Surrogate-model predictions

## Pnma Co2Si(001) on P63/mmc Ru(0001)
ML-r2SCAN+rVV10 results
work of separation: 4.63 J m-2

## zinc selenide (100) on a gallium phosphide (110) substrate
ML-r2SCAN+rVV10 results
work of separation: 0.86 J m-2

## gold(110) on a tungsten diphosphide (010) substrate
ML-r2SCAN+rVV10 results
work of separation: 1.7 J m-2

## tungsten carbide (10-10) on a chromium germanium telluride (0001) substrate
ML-r2SCAN+rVV10 results
remark: this method failed a lab check: work of separation
work of separation: 0.5 J m-2

## hafnium(10-10) on a Cu2MgSiS4(010) substrate
ML-r2SCAN+rVV10 results
remark: this method failed a lab check: work of separation
work of separation: 2.03 J m-2

## molybdenum(110)/C49-type titanium disilicide (010) stack
ML-r2SCAN+rVV10 results
remark: this method has passed no lab check, and failed one on pairs that react
work of separation: 4.37 J m-2

## cesium(110) on a gallium(100) substrate
ML-r2SCAN+rVV10 results
work of separation: 0.85 J m-2

## lanthanum monoselenide (100) on a niobium arsenide (101) substrate
ML-r2SCAN+rVV10 results
work of separation: 2.06 J m-2

## osmium diphosphide (010) on a terbium phosphate (110) substrate
ML-r2SCAN+rVV10 results
work of separation: 1.01 J m-2

## monoclinic molybdenum dioxide (010) on a trigonal silica(10-10) substrate
ML-r2SCAN+rVV10 results
remark: this method failed a lab check: work of separation
work of separation: 1.96 J m-2

## aluminum(001)/bismuth oxide (010) stack
ML-r2SCAN+rVV10 results
remark: this method failed a lab check: a work of adhesion's change between two substrates
work of separation: 1.06 J m-2

## zirconium monogermanide (010) on a platinum ditelluride (0001) substrate
ML-r2SCAN+rVV10 results
work of separation: 1.31 J m-2